Estimates, from a fitted model

# ML-estimated static dielectric constant; ML-estimated forbidden gap [eV]; ML-estimated incompressibility [gigapascals]; ML-estimated thermal conductivity [W/(m K)]; ML-estimated Young's modulus [GPa]
CaNi₃Ti₄O₁₂, 56 2.25 206 2.9 265
CaYO₃, 17.1 4.82 117 4.5 147
La0.72Ce0.28O1.885, 21.1 3.19 136 4.1 163
La5CeIO11, 18.9 3.36 117 1.8 137
SrTi₂MnO₆, 97 2.13 166 2.5 220
NEuBO₄, 8.4 2.66 77 3.5 86
CdB₄Se₇, 9.3 2.74 50 3.0 71
TlPb₂I₅, 24.6 2.36 15.2 0.34 20.4